Estimates, from a fitted model

# ML-estimated formation enthalpy [eV atom⁻¹]; ML-estimated Debye temperature [K]; ML-estimated thermal conductivity [W/m·K]; ML-estimated volume per atom [Å³]
SrLu<sub>2</sub>O<sub>4</sub> (strontium lutetium oxide) = -3.7 390 2.58 14.02
MgPt2 (I4/mmm) = -0.59 270 51 15.70
SrCdI<sub>2</sub>Br<sub>2</sub> = -1.5 140 0.444 35.0
PrB = -0.41 290 17.3 19.41
Li<sub>3</sub>TiF<sub>6</sub> (lithium hexafluorotitanate(III)) = -3.4 500 2.27 10.45
Nb<sub>0.08</sub>P<sub>0.92</sub> = -0.22 370 5.4 19.31
BaCs<sub>2</sub>MoI<sub>8</sub> = -1.2 98 0.417 44.2
CaAlGeO<sub>4</sub>F = -3.1 580 4.39 11.30
V<sub>3</sub>Se<sub>2</sub> = -0.70 340 5.5 15.86
ScBr3 (P21/c) = -2.0 160 1.55 30.5
H<sub>11</sub>C<sub>5</sub>N<sub>7</sub> = 0.09 290 3.97 9.33
Mn<sub>3</sub>N<sub>1.8525</sub>Cu<sub>0.0975</sub> = -0.40 510 13.0 10.57
Yb<sub>2</sub>Eu<sub>4</sub>SCl<sub>12</sub> = -2.7 220 0.94 25.5
Ba2CaWSe6 = -1.5 180 0.63 28.7
As<sub>5</sub>Co<sub>12</sub> = -0.17 340 2.22 12.25
BaAl<sub>2</sub>S<sub>4</sub> (barium thioaluminate) = -1.8 290 1.95 25.1
Rb<sub>2</sub>Te<sub>3</sub>O<sub>10</sub> = -1.4 340 3.20 15.17
AlCo<sub>2</sub>Ni = -0.31 460 84 11.56
Ta<sub>6</sub>Al<sub>7</sub> (R-3m) = -0.29 370 18.6 16.22
Co2H4IBrO6 = -0.9 280 1.34 12.46
CsYO2 = -3.0 340 2.41 18.43
NbAl1.5Cu0.5 = -0.46 530 31.2 15.31
MnLa<sub>0.16</sub>Sb<sub>1.84</sub>Te<sub>4</sub> = -0.32 170 0.98 30.4
Rb6NdSbMo3O16 = -2.3 260 1.00 18.18